1. MgSeO4 [Pnma, orthorhombic], As_{O} defect: ML-r²SCAN with HSE06 band edges (remark: further charges may be stable) ε(+1/0) − Ev 3.47 eV
2. Hf2GaSb3 [P-4m2, tetragonal], (111) slab: ML-RPBE CH3 adsorption energy (RPBE) 0.34 eV
3. Mg3ZnO4 [Cmmm, orthorhombic], for T = 300 K: ML-DFT-r2SCAN κL (isotopically pure) 18.3 W/mK
4. LiTaS2 [R-3m], (10-14) surface: ML-DFT-r2SCAN surface formation energy 0.46 J/m^2
5. Pnma Co2Si(001) on R-3m Sb2Te2Se(0001), fit 2: ML-r²SCAN+rVV10 (remark: this method failed a lab check) work of separation per unit area 1.30 J/m^2
6. GaPSe2S2 [P21/c, monoclinic], (100) slab: ML-DFT-r2SCAN ionization energy 6.15 eV
7. Ti in Ni at 550 K: ML-DFT-r2SCAN free energy change per solute atom on segregation from the bulk to grain boundaries -0.41 eV
8. Mg3Al5In4Pt5 [Cmc21, orthorhombic]: ML-DFT-r2SCAN plasma frequency ωp 4.23 eV
9. Sc3Pt/a-HfO2 gate stack: ML-DFT-r2SCAN (remark: a learned potential made the glass) unrelaxed work of separation 3.81 J/m^2
10. CHCsN2 [P212121]: ML-r²SCAN+rVV10 electron effective mass 0.68 m0
11. AlZn3CuSi2As10 [P21, monoclinic]: ML-DFT-r2SCAN effective hole mass 0.63 m0
12. ScPtSb [F-43m, cubic], (100) slab: ML-r²SCAN+rVV10 surface formation energy 1.59 J/m^2
13. L12 VRh3, V/Rh site exchange, charge: 0: ML-DFT-r2SCAN swap energy ΔE_swap for two nearby atoms 1.38 eV
14. Gd2SiS5 [Pbam], at 300 K: ML-DFT-r2SCAN κL (isotopically pure) 2.70 W/mK
15. niobium diselenide (0001) on top of ZrNi3 (10-10): ML-r²SCAN+rVV10 (remark: this method failed a lab check) work of separation per unit area 2.28 J/m^2
16. Hf2RhIn [P4/mmm, tetragonal]: ML-DFT-r2SCAN formation energy from the elements -0.51 eV per atom
17. junction between In0.625Ga0.375As0.6875P0.3125 and In0.1875Al0.5625Ga0.25As0.875Sb0.125, strained to InP (001): ML-HSE06+SOC (remark: this method failed a lab check) conduction band step from In0.625Ga0.375As0.6875P0.3125 to In0.1875Al0.5625Ga0.25As0.875Sb0.125 0.59 eV
18. La6PSe5 [C2/m, monoclinic]: ML-r²SCAN+rVV10 predicted band-gap energy 0.00 eV
19. Rb3AgSn2(OH)2F10 [P1, triclinic], (10-1) slab: ML-DFT-r2SCAN surface formation energy 0.22 J/m^2
20. Au2Hf2O5 [C2, monoclinic], migration of the O interstitial, ion charge: 1, path: the easiest: ML-r²SCAN on a learned potential's paths Em 1.04 eV
21. LiCaAsO4 [P21/c], Li on Ca's site, in the growth that favours it most: ML-r²SCAN with HSE06 band edges (remark: further charges may be stable) formation energy for EF in the middle of the band gap 0.71 eV
22. NaPbScF6 [P42nm, tetragonal]: ML-DFT-r2SCAN effective hole mass 2.99 m0
23. Tb4Mn2C3 [P2/m, monoclinic], (10-1) slab: ML-DFT-r2SCAN surface formation energy 1.32 J/m^2
24. silver aluminum selenide (101) on top of aluminum antimonide (110): ML-r²SCAN+rVV10 (remark: this method failed a lab check) work of separation per unit area 0.66 J/m^2
25. monolayer InSe on ZrTe2: ML-r²SCAN+rVV10 with HSE06 band edges (remark: this method failed a lab check) barrier height ΦBn 0.95 eV
26. PuB2Pb2C4O14 [C2/c, monoclinic]: ML-r²SCAN+rVV10 effective hole mass 13.8 m0
27. V6TiIn2 [P-31m, trigonal]: ML-DFT-r2SCAN plasma frequency ωp 1.66 eV
28. MgPd3O4 [Pm-3n, cubic]: ML-r²SCAN0 formation energy from the elements -1.11 eV per atom
29. Cs3VS4 [I-43m, cubic]: ML-DFT-r2SCAN electronic contribution to the dielectric constant from r2SCAN 3.61
30. SrCuRhS3 [P21/m, monoclinic], La_{Sr} defect: ML-r²SCAN with HSE06 band edges (remark: further charges may be stable) ε(+1/0) − Ev 1.30 eV
31. P42/mnm RuO2(101) on R-3 CaMgC2O6(21-34): ML-r²SCAN+rVV10 with HSE06 band edges (remark: this method failed a lab check) barrier height ΦBn 4.02 eV
32. Rb4MoPb4SeO11 [P1, triclinic]: ML-r²SCAN+rVV10 (remark: without LO-TO splitting) highest-frequency Γ mode without LO–TO splitting 823 cm⁻¹